Values estimated by a neural network for known or invented materials (not calculations):

ML-r2SCAN with HSE06 band edges gives ScAs on Si(001), with segregated Ga (remark: this method failed a lab check) a Schottky barrier height for holes of 0.71 eV.

ML-r2SCAN with HSE06 band edges gives a W contact to diamond(111) (remark: this method failed a lab check) a Schottky barrier height for holes of 1.04 eV.

ML-r2SCAN with HSE06 band edges gives a Ni3Si contact to 4H-SiC(000-1) (remark: this method failed a lab check) a Schottky barrier height for holes of 1.98 eV.

ML-r2SCAN with HSE06 band edges predicts that a Lu contact to AlN(000-1) (remark: this method failed a lab check) has a Schottky barrier height for holes of 4.08 eV.